Estimates, from a fitted model

LuTeI / ML-estimated melting temperature / 1894 K
NbMn₁₂ / ML-estimated melting temperature / 1595 K